Properties predicted by machine learning for possibly hypothetical materials

[ML-r2SCAN with HSE06's shift] amorphous Al63Si18Ti19 oxide (remark: a learned potential made the glass; this method failed a lab check): predicted Tauc gap = 4.41 eV
[ML-r2SCAN+rVV10] tetragonal Ag2Bi3CdLi3S16Sn4 (I-4): bulk modulus = 37.4 GPa
[ML-r2SCAN] monoclinic F4Rh4S3Se (P2_1): bulk modulus = 81 GPa
[ML-r2SCAN+rVV10] Na(110) on PtTe(0001) (remark: this method failed a lab check): work of separation = 1.02 J/m²